Estimates, from a fitted model

For each compound: ML-estimated refractive index; ML-estimated dielectric constant ε_∞
CsCu2P2H3O8F2, 1.6 2.57
Bi0.3Gd0.7ClO, 2.1 4.61
MnF, 1.9 3.55
GeNb2O6, 2.5 6.2
BiO0.7Se0.3Br, 2.7 7.4
NaAlTiO4, 1.8 3.02
YbSb2NCl14, 1.8 3.23
Ca2H2Se2O7, 1.7 3.05
Ta3Rb7O11, 1.7 2.78
Sr2La4Si5O18, 1.8 3.20
Ba2CZrO6, 1.9 3.70
Ag3Ta3Ge2O13, 2.1 4.32
Ba3Fe2Ge3O12, 1.8 3.33
RbI0.8Cl0.2, 1.6 2.54
Y0.2Bi1.8O3, 2.5 5.9
Rb3Er2Ru3I18, 2.2 4.59
SrY3ZnH13, 2.3 5.2
Li2AsH5O6, 1.5 2.33
LiBeNO3, 1.6 2.48
Al0.93Ga1.07O3, 1.9 3.35
(PH4)2PdCl4, 1.7 3.12
RbDySiS4, 2.1 4.56
EuBiN2O8 (I41/amd, tetragonal), 1.9 3.68
Be0.11Mg0.89O, 1.7 2.98
NaHC2N2, 1.5 2.23
IF3, 1.7 2.93
LiGaTm4O8, 1.9 3.62
Ca3Si2SnO9, 1.7 3.00
YAg3Cl6, 1.8 3.40
Al1.23Sc0.77O3, 1.9 3.43
CuGa0.48Cr0.52O2, 2.4 5.4
CaCeGe2O7, 1.8 3.37